ML estimates for real and hypothetical materials.

| Crystal | Space group | System | Functional | Remark | Result |
|---|---|---|---|---|---|
| AlFeGa2Ir2Ti3 | Amm2 | (100) surface | ML-r2SCAN | - | E_ads(H) from r2SCAN -0.8 eV |
| silicon aluminum oxynitride glass (Al/(Si+Al) = 0.35, N/(N+O) = 0.35) | - | - | ML-r2SCAN | a learned potential made the glass | formation energy per atom -2.2 eV per atom |